ML estimates for possibly hypothetical materials (not first-principles results):

bismuth (0001)–1L-HfS2 interface / ML-r2SCAN+rVV10 / unrelaxed work of adhesion: 0.29 J/m^2
amorphous Se44Sc33Al23 oxide / ML-DFT-r2SCAN (remark: a learned potential made the glass) / E_form: -2.50 eV/atom
copper germanium telluride (Cu2GeTe3) (Imm2, orthorhombic) / ML-DFT-r2SCAN / shear modulus μ: 24.8 GPa
BeCu on c-BN(001) / ML-DFT-r2SCAN / interface energy E_int: 3.00 J/m^2